* amorphous 43.5Sc₂O₃-30.4Nb₂O₅-26.1SiO₂ (mol%): ML-r²SCAN+rVV10 (remark: a learned potential made the glass) density 4.00 g/cm³
* Ca₅ZrGe₃ [Imm2]: ML-PBEsol energy of formation -0.55 eV per atom
* Y5Mg2In [Pbam]: ML-r2SCAN estimated band gap 0.00 eV
* amorphous 46SiO₂-24.6CaO-22.5TiO₂-7Al₂O₃ (mol%): ML-r²SCAN+rVV10 (remark: a learned potential made the glass) density 2.87 g/cm³
* (40-3)-oriented La₂Ru₂Al₂C surface [C2/m]: ML-PBEsol work function 3.52 eV
* cubic InN, nitrogen-on-indium antisite (N_In): ML-HSE06 (remark: further charges may be stable) transition level above valence band (+1/0) 0.54 eV
* Ag₃Zn₂TaO₆ [C2/m]: ML-r²SCANh electronic permittivity 5.16
* a-B₀.₄₄Si₀.₃Y₀.₂₆O₁.₂N₀.₃: ML-r²SCAN+rVV10 (remark: a learned potential made the glass) Young's modulus 85 GPa